Ta(110) in contact with C-ended tungsten carbide-structured WC(0001) | ML-r²SCAN+rVV10 (remark: this method failed a lab check) | work of separation 6.59 J m⁻²
Co(0001) in contact with CrB-structured NbB(111) | ML-r²SCAN+rVV10 (remark: this method failed a lab check) | work of separation 4.47 J m⁻²
Pt(111) in contact with rock salt-structured KBr(001) | ML-r²SCAN+rVV10 (remark: this method failed a lab check) | work of separation 0.56 J m⁻²
CuPd(110) on MoO3(100) (molybdite structure) | ML-r²SCAN+rVV10 (remark: this method failed a lab check) | work of separation 0.81 J m⁻²